# Machine-learning estimates for known or invented materials (not first-principles results)

[ML-r2SCAN] Ti15VSi16 [Cm, monoclinic]: ε2 at 5 eV excluding the intraband (Drude) term = 12.9
[ML-r2SCAN] AgMg2 [R-3c, rhombohedral]: ε2 at 5 eV excluding the intraband (Drude) term = 1.50
[ML-r2SCAN] HfMgSc8AlFe3 [C2, monoclinic]: ε2 at 5 eV excluding the intraband (Drude) term = 6.16
[ML-r2SCAN] Bi4Pd2O [I4/mmm, tetragonal]: ε2 at 5 eV excluding the intraband (Drude) term = 6.30
[ML-r2SCAN] LuNiPt2 [P4/mmm, tetragonal]: ε2 at 5 eV excluding the intraband (Drude) term = 8.9
[ML-r2SCAN] Sc2AuMg3 [Fmmm]: ε2 at 5 eV excluding the intraband (Drude) term = 6.80
[ML-r2SCAN] Ti3Pt2Pd [Cmmm]: ε2 at 5 eV excluding the intraband (Drude) term = 11.9
[ML-r2SCAN] Fe5ZrSi4 [P4/mmm, tetragonal]: ε2 at 5 eV excluding the intraband (Drude) term = 10.0
[ML-r2SCAN] FeGeAu2 [P4mm, tetragonal]: ε2 at 5 eV excluding the intraband (Drude) term = 7.20
[ML-r2SCAN] Ni2Sn3Pt3 [Immm]: ε2 at 5 eV excluding the intraband (Drude) term = 8.9
[ML-r2SCAN] Mg8In6Al [R-3, rhombohedral]: ε2 at 5 eV excluding the intraband (Drude) term = 1.20
[ML-r2SCAN] TaNbCPd [Cmc21, orthorhombic]: ε2 at 5 eV excluding the intraband (Drude) term = 11.4